Estimates, from a fitted model

Table. ML-estimated in-plane lattice constant [Å].
tetragonal Cu0.87Eu0.13ZrO3 (#140): 9.10
cubic Cs0.05Rb0.95Os2O6 (#227): 10.64
cubic Ge(CrO2)2 (#227): 8.88
tetragonal TmAu2.7Si1.3 (#139): 5.815
R-3m Sr4PrMn3O12: 5.415
cubic Rh0.4Ag0.6 (#225): 3.626
cubic CdSb2Pd (#204): 7.95
cubic Ag3SBr0.3I0.7 (#221): 8.24
P-31m As10Ga7I: 7.56
tetragonal As2O9SnW (#130): 8.10
hexagonal Tb5NiSn3 (#193): 8.83
trigonal Cs3Sb2Br3.65I5.35 (#164): 7.82
tetragonal SrTiCo2O6 (#123): 4.047
cubic Sn7Pd3 (#229): 8.60
tetragonal Ca0.63La0.37Co0.702Ta0.298As2 (#139): 4.574
cubic ZrFe2Sn (#225): 6.33
tetragonal La5Al3 (#140): 8.85
rhombohedral Pd3S2 (#155): 7.21
tetragonal Si3Re0.71Mo4.29 (#140): 9.41
F-43m Pr4SiMn: 12.83
cubic Pt2Ag3 (#225): 3.842
I-43d LiIn5Se8: 7.52
I4/mcm Sr5Al3: 9.68
tetragonal PrYGe (#139): 4.361